ML-r2SCAN+D3 predicts that a-Y–Ge–S (6 at.% Y, 33 at.% Ge and 61 at.% S) (remark: a learned potential made the glass) has a formation energy of -0.4 eV/atom.
ML-r2SCAN+D3 gives a-Ga–As–Te–Se (6 at.% Ga, 38 at.% As, 11 at.% Te and 45 at.% Se) (remark: a learned potential made the glass) a formation energy of -0.1 eV/atom.
ML-r2SCAN+D3 predicts that a-SiTe (atomic ratio Si:Te = 25:75) (remark: a learned potential made the glass) has a formation energy of 0.0 eV/atom.
ML-r²SCAN predicts that a-AlLaSiO$_x$ (Al:La:Si = 40:34:26) (remark: a learned potential made the glass) has a formation energy of -3.3 eV/atom.
ML-r²SCAN gives a-GeAlMgO$_x$ (Ge:Al:Mg = 75:20:5) (remark: a learned potential made the glass) a formation energy of -2.3 eV/atom.
ML-r²SCAN predicts that amorphous Se53Sc32Sr15 oxide (remark: a learned potential made the glass) has a formation energy of -2.3 eV/atom.
ML-r²SCAN gives amorphous Si97Ta3 oxide (remark: a learned potential made the glass) a formation energy of -2.9 eV/atom.
ML-r²SCAN predicts that a-AlMgGaO$_x$ (Al:Mg:Ga = 51:39:10) (remark: a learned potential made the glass) has a formation energy of -2.9 eV/atom.
ML-r2SCAN+D3 gives a-Ga–Si–Se (46 at.% Ga, 17 at.% Si and 37 at.% Se) (remark: a learned potential made the glass) a formation energy of -0.4 eV/atom.
ML-r2SCAN+D3 gives amorphous As51Te49 (remark: a learned potential made the glass) a formation energy of 0.1 eV/atom.
ML-r²SCAN gives amorphous Si47Mg27Sr26 oxynitride with 21% N (remark: a learned potential made the glass) a formation energy of -2.6 eV/atom.
ML-r2SCAN+D3 gives a-Ge–Sb–S (15 at.% Ge, 22 at.% Sb and 63 at.% S) (remark: a learned potential made the glass) a formation energy of -0.3 eV/atom.